## rhombohedral La₆RuIr₂Au (32̄1̄2) surface [R3]
an ML model of the study of adsorption in HSE06+D4 (starting from r2SCAN's structures) results
ΔE_ads(CO) at the HSE06-D4 level: -2.2 eV

## orthorhombic Ti₅P₃ (101) surface [Pnma]
ML-r2SCAN meta-GGA results
energy of sulfur adsorption with the regularized-restored SCAN (r²SCAN) functional: -3.7 eV

## trigonal NbMo₃Fe₂C₂ (101̄0) surface [P3m1]
an ML model of the study of adsorption in HSE06+D4 (starting from r2SCAN's structures) results
ΔE_H* (HSE06+D4): -1.0 eV

## tetragonal Pr₂Pd₄P₃ (114) surface [I4̄m2]
an ML model of the study of adsorption in HSE06+D4 (starting from r2SCAN's structures) results
ΔE_ads(CO) at the HSE06-D4 level: -1.3 eV

## orthorhombic Y₄Au₃Ge (001) surface [Pmm2]
ML-r2SCAN meta-GGA results
DFT-r2SCAN H₂O adsorption energy: -0.9 eV

## olivine-type Mg₂GeSe₄ (110) surface
ML-RPBE results
E_ads(C) from RPBE: 4.3 eV

## orthorhombic Ni₁₁Sb₂Te₄ (213) surface [Amm2]
an ML model of the study of adsorption in HSE06 (starting from r2SCAN's structures) results
HSE06-calculated sulfur adsorption energy ΔE_S: -0.9 eV

## tetragonal YPd₅Al (112) surface [P4/mmm]
an ML model of the study of adsorption in HSE06 (starting from r2SCAN's structures) results
HSE06 adsorption energy of CO: -1.8 eV

## trigonal ErHfSi₃Pd₂ (0001) surface [P3m1]
an ML model of the study of adsorption in HSE06 (starting from r2SCAN+rVV10's structures) results
HSE06-calculated oxygen adsorption energy ΔE_O: -0.4 eV

## ScCo2BC [Cmcm], (151) surface
an ML model of the study of adsorption in HSE06 (starting from r2SCAN's structures) results
HSE06-calculated hydrogen adsorption energy ΔE_H: -0.9 eV

## Hf2Ga3B4 [P63/mmc], (0001) surface
ML-RPBE results
E_ads(H) from RPBE: 0.0 eV

## monoclinic AgGaOSe (100) surface [P2₁/c]
an ML model of the study of adsorption in HSE06 (starting from r2SCAN's structures) results
HSE06 adsorption energy of CO: -0.1 eV

## triclinic zinc gallium selenide (ZnGa₂Se₄) [P1], (010)-oriented surface
ML-RPBE results
E_ads(H) from RPBE: 0.8 eV

## Ti2Cr2GaC3 [P63/mmc], (10-10) surface
ML-r2SCAN meta-GGA results
DFT-r2SCAN CO adsorption energy: -1.5 eV

## La13HfAs7Se7 [R3], (3-1-24) surface
an ML model of the study of adsorption in HSE06 (starting from r2SCAN's structures) results
HSE06-calculated sulfur adsorption energy ΔE_S: -2.1 eV

## orthorhombic CuSiO₂ (110) surface [Cmcm]
ML-RPBE results
E_ads(H) from RPBE: 0.4 eV

## cubic GePd (110) surface [Pm3̄m]
ML-RPBE results
DFT-RPBE CO adsorption energy: -0.3 eV

## tetragonal Ni₂CoSb (101) surface [P4/mmm]
an ML model of the study of adsorption in HSE06+D4 (starting from r2SCAN's structures) results
ΔE_ads(OH) at the HSE06-D4 level: -0.3 eV

## PdPtTe [C2/m], (11-2) surface
ML-RPBE results
E_ads(S) from RPBE: -0.2 eV

## monoclinic Pd₂Ag₃Au₄ (001) surface [C2/m]
ML-RPBE results
DFT-RPBE CH₃ adsorption energy: 1.2 eV

## orthorhombic Al₂TaO₄N (001) surface [Pnma]
ML-r2SCAN meta-GGA results
energy of nitrogen adsorption with the regularized-restored SCAN (r²SCAN) functional: 1.8 eV

## orthorhombic Fr₂Pt₃S₄ (102) surface [Fmmm]
an ML model of the study of adsorption in HSE06+D4 (starting from r2SCAN's structures) results
ΔE_ads(CO) at the HSE06-D4 level: -1.3 eV

## hexagonal La₂MnRh₃As₄ (303̄2) surface [P6̄2m]
an ML model of the study of adsorption in HSE06+D4 (starting from r2SCAN's structures) results
ΔE_H* (HSE06+D4): -0.6 eV

## monoclinic YFeNi₂As₆ (001) surface [P2/m]
ML-BEEF-vdW, on RPBE's structures results
adsorption energy ΔE_H calculated with the BEEF-vdW functional: -0.1 eV

## hexagonal MoMnFe (101̄0) surface [P6̄m2]
ML-RPBE results
E_ads(H) from RPBE: -0.7 eV

## Hf5Nb3N [P63/mcm], (11-22) surface
an ML model of the study of adsorption in HSE06 (starting from r2SCAN's structures) results
HSE06-calculated hydrogen adsorption energy ΔE_H: -1.3 eV

## NiAg2Sn6 [I4/mmm], (103) surface
ML-RPBE results
E_ads(C) from RPBE: 3.9 eV

## trigonal Ca₅Zr₂PtO₉ (101̄0) surface [P31m]
ML-r2SCAN meta-GGA results
energy of hydrogen adsorption with the regularized-restored SCAN (r²SCAN) functional: -0.5 eV

## rhombohedral PtGaSn (101̄4) surface [R3̄m]
ML-RPBE results
DFT-RPBE OOH adsorption energy: 3.4 eV

## orthorhombic Ca₂Y₂S₅ (110) surface [Cmcm]
an ML model of the study of adsorption in HSE06+D4 (starting from r2SCAN's structures) results
ΔE_H* (HSE06+D4): 0.9 eV

## cubic lanthanum hafnate (La₂Hf₂O₇) [Fd3̄m], (110)-oriented surface
an ML model of the study of adsorption in HSE06 (starting from r2SCAN+rVV10's structures) results
HSE06-calculated oxygen adsorption energy ΔE_O: 0.5 eV

## Zr7ScCo6SnIr [I4mm], (213) surface
ML-r2SCAN meta-GGA results
DFT-r2SCAN CO adsorption energy: -2.9 eV